Surrogate-model predictions

We ran estimated HSE06 on the (C_Te + As_Te) complex in CdTe (remark: shallow levels aren't counted) and found that its trap depth Ec − Et (-1/-3) is 0.65 eV. When the (Se_Si + Ag_Si) complex in Si is calculated with estimated HSE06, the association energy ((Ag_Si–Se_Si)^0 from Ag_Si^-1 + Se_Si^+1, positive means attraction) is 2.13 eV. When indium diffusing interstitially in 3C-SiC [F-43m] (q = +1) is calculated with ML-HSE06, the migration barrier is 2.28 eV. When bromine diffusing interstitially in rhombohedral YOF [R-3m] (q = +3) is calculated with ML-r²SCAN, the migration barrier is 1.66 eV. When Mg on Ti's site next to Sn on Ti's site in tetragonal SrTiO3 [I4/mcm] is calculated with ML-estimated HSE06, the association energy (neutral pair from neutral constituents, positive means attraction) is 0.05 eV. When the (Sc_Hf + In_Hf) complex in tetragonal HfSiO4 [I4_1/amd] is calculated with ML-HSE06 (remark: shallow levels aren't counted), the trap level Et − Ev (-1/-2) is 0.93 eV. When Ag on B's site next to interstitial C in h-BN [P63/mmc] is calculated with ML-estimated HSE06, the association energy ((Ag_B–C_i)^-1 from Ag_B^-1 + C_i^0, positive means attraction) is 2.98 eV. When As on In's site next to Na on In's site in zinc-blende InP [F-43m] is calculated with ML-predicted HSE06 (remark: shallow levels aren't counted), the trap level Et − Ev (0/-1) is 1.15 eV. When the (N_S + Ag_Mo) complex in molybdenite (MoS2) [P6_3/mmc] is calculated with ML-predicted HSE06 (remark: shallow levels aren't counted), the trap level Et − Ev (-2/-3) is 1.42 eV. We ran ML-HSE06 on the (W_Zr + Al_Zr) complex in baddeleyite (ZrO2) and found that its association energy ((Al_Zr–W_Zr)^-2 from Al_Zr^-1 + W_Zr^-1, positive means attraction) is -0.07 eV. When the (V_La + Ga_La) complex in A-La2O3 is calculated with ML-HSE06 (remark: shallow levels aren't counted), the trap level Et − Ev (0/-1) is 1.13 eV. When the (Ga_Zn + Be_In) complex in monoclinic InGaZnO4 [P2/m] (an ordered alloy) is calculated with ML-predicted HSE06, the association energy (neutral pair from neutral constituents, positive means attraction) is 2.64 eV.